ML estimates for known or invented materials

We ran ML-HSE06 with spin-orbit coupling where it matters, over all directions on Ge1 O3 Tl2 (P-1, triclinic) (carriers: electrons) and found that its CBM effective mass is 0.52 mₑ.
We ran ML-r2SCAN on KAgSnS3 (Pc) and found that its CBM effective mass is 0.35 mₑ.
When K2SiS4 (C2/m) is calculated with ML-r2SCAN+rVV10, the CBM effective mass is 1.39 mₑ.
We ran ML-r2SCAN on Ba1 Ga2 In2 O8 Sr1 (Pnma, orthorhombic) and found that its CBM effective mass is 0.32 mₑ.
When Mg1 Se4 Si1 Tl2 (I-4, tetragonal) is calculated with ML-r2SCAN, without spin-orbit coupling, over all directions, the CBM effective mass is 0.55 mₑ.
When Al2 O16 P4 Zn3 (P-1, triclinic) is calculated with ML-r2SCAN, the CBM effective mass is 0.50 mₑ.
We ran ML-r2SCAN+rVV10 on C12H14CoN4O5V2 (P-1, triclinic) and found that its CBM effective mass is 13.1 mₑ.
When Au1 Co2 O12 P3 (R-3c, rhombohedral) is calculated with ML-r2SCAN+U, the CBM effective mass is 6.2 mₑ.
We ran ML-r2SCAN+rVV10 on Ge30H18N4O6 (P1) and found that its CBM effective mass is 1.07 mₑ.
When Cl6 Hf1 Li1 Na1 (P-31c, trigonal) is calculated with ML-r2SCAN+rVV10, the CBM effective mass is 6.0 mₑ.
When Cu4 Gd2 Li2 O5 S4 Ti2 (C2/m, monoclinic) is calculated with ML-r2SCAN, the CBM effective mass is 2.27 mₑ.
When K3RbLiAg8Cl13 (I222) is calculated with ML-r2SCAN+rVV10, the CBM effective mass is 0.47 mₑ.
We ran ML-r2SCAN+U on Al8 Ni7 O24 Sr1 (P32, trigonal) and found that its CBM effective mass is 7.7 mₑ.
We ran ML-r2SCAN on B1 Ge1 O6 Pa1 (P-31c, trigonal) and found that its CBM effective mass is 22.8 mₑ.
When Br4 H4 I1 In4 N1 (P-4, tetragonal) is calculated with ML-r2SCAN+rVV10, the CBM effective mass is 0.35 mₑ.
When Ag2 Co1 F6 Ni1 (Cmce, orthorhombic) is calculated with ML-r2SCAN, the CBM effective mass is 0.51 mₑ.